Estimates, from a fitted model

For each compound: ML-estimated total thermal conductivity [W/(m K)]; ML-estimated volume per atom [Å^3]
Lu3GaO6 is 5.1, 12.84
Si3Bi4S12 is 0.90, 24.1
Zn2Sb2Te5 is 0.86, 30.3
Bi2O7Rb2Sn3Zn9 is 5.4, 18.52
Ga2Fe0.8Mn0.2S4 is 3.34, 20.4
Rb4PbCl6 is 0.473, 33.9
Na3ZnC2BrO6 is 1.23, 14.19
CuGe0.5Sn0.5S2 is 1.32, 20.4